Estimates, from a fitted model

For each compound: ML-estimated volume per atom [Å³]; ML-estimated fusion temperature [kelvin]; ML-estimated ΔH_f [eV per atom]; ML-estimated Debye temperature θ_D [kelvin]
PbS16I4: 29.9 499 -0.05 148
kröhnkite-type Na2FeH4(SO5)2: 10.41 709 -1.58 424
KGaH4Ta4O14: 11.62 1250 -2.45 396
VCdAs6H8ClO3: 15.15 601 -0.50 220
ScCo4: 13.01 1552 -0.25 390
V1.92Nb0.08O3: 10.05 2060 -2.56 584
Cs2MoBr6: 34.0 844 -1.39 117
Rb4HgCl6: 32.2 734 -1.85 134
GaCo3N: 10.37 1370 -0.25 445
Cu3Bi0.05Sb0.95S4: 19.74 916 -0.30 293
AlZn2BiP2O10: 12.18 1277 -2.34 411
Ca2Si4Rh4H10O21: 9.44 1172 -1.89 540
CsHg2IO2: 27.3 820 -0.89 117
Fe18NiSn10P8 [P4/mbm]: 14.40 1210 -0.26 354
Sr7GaH5O2Cl2: 20.1 1248 -1.62 302
Ni3Bi: 13.88 1228 -0.02 250
Li2Si(SO4)2·2H2O: 9.77 673 -1.79 467
Cd2C2O3I4: 26.3 695 -0.78 141
Cs3ZnF5: 22.0 889 -2.90 181
Cu4Au6S5: 18.98 1090 -0.12 132
CCsH2MnN3: 15.04 811 -0.35 243
TeH6C2O0.08S0.92Cl4: 16.70 354 -0.30 178
Ho4Sb6Rh7: 19.42 1824 -0.95 270
Bi3Te4O12F: 15.83 1031 -1.28 233